Estimates for ideal, clean interfaces

ML-estimated r²SCAN+rVV10 run on Ni2In3(10-10)/Ti3InN(111) finished: separation work = 3.1 J/m2
ML-estimated r²SCAN+rVV10 run on PdAs2(100)/Xe(110) (remark: this method failed a lab check: work of separation) finished: separation work = 0.2 J/m2
ML-estimated r²SCAN+rVV10 run on NiTe2(0001)/Ag(110) finished: separation work = 1.2 J/m2
ML-estimated r²SCAN+rVV10 run on Ag2BaSnSe4(001)/Ca2Ta2O7(100) finished: separation work = 1 J/m2
ML-estimated r²SCAN+rVV10 run on tetragonal BaTiO3(110)/AlInP2(112) [zincblende (110)] finished: separation work = 1.5 J/m2
ML-estimated r²SCAN+rVV10 run on Sr2Nb2O7(010)/BaSnO3(110) finished: separation work = 1.2 J/m2
ML-estimated r²SCAN+rVV10 run on LuNiSb(110)/La2Zr2O7(110) finished: separation work = 1 J/m2
ML-estimated r²SCAN+rVV10 run on Hf(0001)/TiTc(111) finished: separation work = 4.7 J/m2
ML-estimated r²SCAN+rVV10 run on Cmcm BaCu4S3(010) on P2/c InNbO4(110) finished: separation work = 1 J/m2
ML-estimated r²SCAN+rVV10 run on In(001)/ZnO(10-10) (remark: this method failed a lab check: work of separation) finished: separation work = 1.1 J/m2
ML-estimated r²SCAN+rVV10 run on Nb(100)/Ba2ZnAs2(010) (remark: this method failed a lab check: work of separation) finished: separation work = 1.9 J/m2
ML-estimated r²SCAN+rVV10 run on Ba4As2O(001)/BaF2(111) finished: separation work = 0.4 J/m2